amorphous Al59As29Y12 oxide by ML-HSE (remark: a learned potential made the glass) -> predicted bandgap with tail states 4.98 eV
C5H4N2O5Cu (P21/c) by ML-r²SCAN+rVV10 -> hole effective mass mp* 13.1 m_0
copper tantalum oxide (Cu2Ta2O7) (C2/c) by ML-r²SCAN+U -> predicted band gap Eg 2.17 eV
Fe4Ni4BPt4C (P4/nmm) by ML-r²SCAN -> elastic shear modulus 71 GPa
Cu2ZnSiSeS3 (Cm) by ML-HSE -> electronic contribution to the dielectric constant 6.25
amorphous C42Si36N22 at 2.510 g/cm³ by ML-r²SCAN+rVV10 (remark: a learned potential made the glass) -> per-atom formation energy -0.04 eV/atom
Y-Cd compound Y13Cd2 (P-1) by ML-r²SCAN+rVV10, from the Fermi surface -> average plasma frequency ωp 1.35 eV
yttria (Ia-3), Zn replacing Y by ML-r²SCAN (remark: further charges may be stable) -> (0/-) thermodynamic transition level above the valence band edge 1.28 eV
lithium thorium iodide (Li2ThI6) (P-31c) by ML-r²SCAN+rVV10 -> CBM effective mass 6.3 m_0
zirconium gallium silicide (ZrGaSi) (P-31m) by ML-r²SCAN -> elastic shear modulus 65 GPa
MnN2S2 (P-1) by ML-r²SCAN+rVV10 -> CBM effective mass 1.56 m_0
NaTaO3/Sr0.5Pb0.5TiO3 heterojunction on a (001) KNbO3 substrate by an ML model of a dielectric-dependent hybrid with spin–orbit coupling (remark: this method failed a lab check) -> valence-band edge of NaTaO3 above that of Sr0.5Pb0.5TiO3 -1.08 eV
magnesium scandium nitride (Mg3ScN3) (P-31m), (10-13) surface by ML-r²SCAN -> ionization energy 3.55 eV
SrCrRhP2 (I-4m2) by ML-r²SCAN -> elastic shear modulus 43.6 GPa
rubidium tantalum nitride (RbTa2N3) (P-3m1), (10-12) surface by ML-GGA-PBEsol -> work function φ 2.20 eV
amorphous Si58Al32B10 oxynitride with 31% N by ML-r²SCAN with HSE06's shift (remark: a learned potential made the glass; this method failed a lab check) -> predicted Tauc gap 5.51 eV
a-ZrO2 covered by Mo3Co, with 4.5 interfacial O atoms per nm² by ML-r²SCAN (remark: a learned potential made the glass; this method failed a lab check) -> effective work function 4.31 eV
nickel gold silicide (NiAu3Si4) (P4/mmm), (001) surface by ML-r²SCAN -> work function φ 4.77 eV
V3GeSb2 (P6/mmm) by ML-r²SCAN, from the Fermi surface -> average plasma frequency ωp 2.34 eV
WSi2 (001)–Cr (110) interface by ML-r²SCAN+rVV10 (remark: this method failed a lab check) -> separation work 4.22 J/m2
bcc strontium, barium dissolved at low concentration by ML-r²SCAN -> E_sol relative to the pure solute element 0.45 eV
monolayer BiOCl on TiC(100) by ML-r²SCAN+rVV10 -> work per unit area to rigidly separate the interface 0.33 J/m2
amorphous 63TeO2-19.9Ta2O5-17.1Al2O3 (mol%) by ML-r²SCAN (remark: a learned potential made the glass) -> predicted bandgap with tail states 2.90 eV
Li5AgSb2 (P-4m2), Te on Sb's site by ML-r²SCAN with HSE06 band edges (remark: further charges may be stable) -> (+/0) thermodynamic transition level above the valence band edge 0.94 eV
ScOIrP2 (I-4m2) by ML-r²SCAN -> Drude plasma frequency 3.66 eV
TiSi2GeO8 (P63mc) by ML-r²SCAN -> predicted band gap Eg 3.41 eV
FeSrSbO5 (P-1), (001) surface by ML-RPBE -> RPBE adsorption energy of H -0.83 eV
interface between Mo3Si and InAlAs2 (001) by ML-r²SCAN -> γ_int 1.49 J/m2
LaTaO4 (001) deposited on MgAl2Se4 (0001) by ML-r²SCAN+rVV10 with HSE06 band edges -> valence-band edge of LaTaO4 above that of MgAl2Se4 -1.49 eV
In7Sn2 (P-31m), (0001) surface by ML-r²SCAN -> work function φ 3.97 eV
amorphous Ge52Pb48 oxide by ML-r²SCAN with HSE06's shift (remark: a learned potential made the glass; this method failed a lab check) -> predicted Tauc gap 3.74 eV
MgNiSc (P42/mmc) by ML-r²SCAN -> enthalpy of formation -0.25 eV/atom